| Compound | Symmetry | Theory | Result |
|---|---|---|---|
| Al2SbP | P21 | ML-r²SCAN+rVV10 | mean linear thermal expansion at 300 K 4 ppm/K |
| Y2Cr3Fe2Ge5 | Pm-3m | ML-r2SCAN | mean linear thermal expansion at 300 K 14 ppm/K |
| Cu2Rh | I4/mmm | ML-r2SCAN | mean linear thermal expansion at 300 K 12 ppm/K |
| Al6In3Cu6Bi3Te22 | Pmn21 | ML-r²SCAN+rVV10, quasi-harmonic to first order | mean linear thermal expansion at 300 K by r2SCAN 8 10⁻⁶/K |
| MgNiSi2O6 | P21/c | ML-r²SCAN+U | mean linear thermal expansion at 300 K 8 ppm/K |
| Zn15Ga2Ni9Ge3Au6 | P-3m1 | ML-r²SCAN, quasi-harmonic to first order | mean linear thermal expansion at 300 K by r2SCAN 17 10⁻⁶/K |
| PdPt | R-3m | ML-r²SCAN, quasi-harmonic to first order | mean linear thermal expansion at 300 K by r2SCAN 11 10⁻⁶/K |
| pyrochlore In2Ge2O7 | - | ML-r2SCAN | mean linear thermal expansion at 300 K 8 ppm/K |
| LaBi2N | R-3m | ML-r²SCAN, quasi-harmonic to first order | mean linear thermal expansion at 300 K by r2SCAN 16 10⁻⁶/K |
| YBiO3 | C2/c | ML-r²SCAN, quasi-harmonic to first order | mean linear thermal expansion at 300 K by r2SCAN 6 10⁻⁶/K |
| SrTi4O9 | Pmmn | ML-r²SCAN, quasi-harmonic to first order | mean linear thermal expansion at 300 K by r2SCAN 8 10⁻⁶/K |
| Be5Al6SnO15 | C2/m | ML-r2SCAN | mean linear thermal expansion at 300 K 6 ppm/K |
| VSe | P63/mmc | ML-r²SCAN, quasi-harmonic to first order | mean linear thermal expansion at 300 K by r2SCAN 11 10⁻⁶/K |
| Cs4OsO4 | I4/m | ML-r2SCAN | mean linear thermal expansion at 300 K 23 ppm/K |
| CoVO3 | R3c | ML-r²SCAN, quasi-harmonic to first order | mean linear thermal expansion at 300 K by r2SCAN 8 10⁻⁶/K |
| BaSrZn2SiSn | P1 | ML-r2SCAN | mean linear thermal expansion at 300 K 15 ppm/K |